| compound | space group | theory | plasma frequency [eV] |
|---|---|---|---|
| LiLa2CrAg3Sn3 | #139 | ML-DFT (r2SCAN) | 2.8 |